Surrogate-model predictions for possibly hypothetical materials (not first-principles results).

Calculations on amorphous Fe53B40Y7 with ML-r²SCAN (remark: a learned potential made the glass) yield a dens. of 6.42 g/cc.
Calculations on Ta3ScYSi4 in C2221 with ML-r²SCAN yield a bulk modulus K of 158 GPa.